{"formula": "C7H7BrN2S", "sg": "P-1", "xc": "ML-r2SCAN+rVV10", "estimated Eg [eV]": 2.90}